Estimated by a model fitted to DFT

With surrogate r2SCAN+rVV10, we obtain for Pbam PbZrO3(001) on F-43m GaSb(100) a work of separation of 1.09 J/m².
Calculations on the Ti3Ge (101) [I-4]/indium fluoride (01-12) [R-3c] interface with surrogate r2SCAN+rVV10 (remark: this method failed a lab check: work of separation) yield a work of separation of 3.01 J/m².